ML-r²SCAN gives monoclinic Zr₂CdCo₃Si₄ (space group Cm) an ε2^inter(0.5 eV) of 45.1.